* Co(0001)/Ni2Si(210) (Co2Si structure) stack: ML-r2SCAN+rVV10 (remark: this method failed a lab check) work of separation W_sep 4.08 J m⁻²
* Ga2ZnZr2 (Fdd2, no. 43): ML-DFT (r2SCAN) free-carrier plasma frequency 3.09 eV
* Cr2LaO4 (C2/c, no. 15), (111) face: ML-DFT (r2SCAN) NH3 adsorption energy using the regularized-restored SCAN (r²SCAN) functional -1.21 eV
* PbH3SBr3 (Fm-3m): ML-r2SCAN+rVV10 CBM effective mass 0.35 mₑ
* melt-quenched amorphous Si–La–Al–Mg–O (15.6 at.% Si, 10.6 at.% La, 6.1 at.% Al, 5.7 at.% Mg and 62 at.% O): ML-hybrid DFT (HSE06) (remark: a learned potential made the glass) predicted electronic band gap taking tail states into account 5.63 eV
* a-Fe-Nb-Pd-B (18 at.% Nb, 10 at.% Pd and 7 at.% B, balance Fe): ML-DFT (r2SCAN) (remark: a learned potential made the glass; the modulus is about 15% above a fully relaxed glass's) Young's modulus of elasticity 132 GPa
* GaAs1−xSbx (x = 0.25)/InxAl1−xAs (x = 0.0625) interface on a (001) InP substrate: ML-HSE06 + SOC (remark: this method failed a lab check) conduction band discontinuity ΔEc (positive if higher in In0.0625Al0.9375As) 0.37 eV
* KTaO3/CaZrO3 interface on a (001) BaTiO3 substrate: an ML model of a dielectric-dependent hybrid + SOC (remark: this method failed a lab check) valence band discontinuity ΔEv (positive if higher in KTaO3) 0.28 eV
* RhCuS2 (R-3m, no. 166), (0001) face: ML-r2SCAN+rVV10 surface energy 0.97 J m⁻²
* Fe2BaO3S (Imm2, no. 44): ML-r2SCANh static dielectric constant ε0 13.7
* Sr4AsBr5 (C2/m): ML-hybrid DFT (HSE06) predicted energy gap 2.60 eV
* monolayer ZrS3 on Zn(10-10): ML-r2SCAN+rVV10 with HSE06 band edges (remark: this method failed a lab check) Schottky barrier height for electrons 0.10 eV
* non-crystalline Te-Ge (35 at.% Ge, balance Te): ML-r2SCAN+rVV10 (remark: a learned potential made the glass) Young's modulus of elasticity 23.0 GPa
* Ag2NbO3 (R-3m): ML-DFT (r2SCAN) predicted energy gap 0.00 eV
* Sr0.5Pb0.5Zr0.75Hf0.25O3/LaScO3 interface on a (001) AgTaO3 substrate: an ML model of a dielectric-dependent hybrid + SOC (remark: this method failed a lab check) conduction band discontinuity ΔEc (positive if higher in LaScO3) 1.39 eV
* CsAcW2O7 (R-3m), W on Cs's site: ML-r2SCAN with HSE06 band edges (remark: further charges may be stable) trap level Et − Ev (-/0) 1.61 eV
* ML InSe in contact with HfSiS: ML-r2SCAN+rVV10 with HSE06 band edges (remark: this method failed a lab check) Schottky barrier height for electrons 0.63 eV
* PaSbO5 (Pmma, no. 51): ML-hybrid DFT (HSE06) predicted energy gap 3.67 eV
* W9Rh12Fe2Al (P-31m, no. 162): ML-DFT (r2SCAN) free-carrier plasma frequency 3.18 eV
* Y5Zn (C2/m), (31-2) surface: ML-DFT (r2SCAN) work function φ 3.28 eV
* Ta3B2 (P4/mbm, no. 127), (201) face: ML-DFT (r2SCAN) work function φ 4.52 eV
* MoBeN2 (P63/mmc, no. 194), Be/Mo site exchange, charge: 0: ML-DFT (r2SCAN) energy required to interchange two atoms on nearby lattice sites 5.36 eV
* monolayer GeSe on Co(10-10): ML-r2SCAN+rVV10 with HSE06 band edges (remark: this method failed a lab check) Schottky barrier height for electrons 0.82 eV
* IrSb2 (P21/c, no. 14), antimony vacancy: ML-DD-RSH-CAM (remark: further charges may be stable) trap level Et − Ev (-/0) 0.29 eV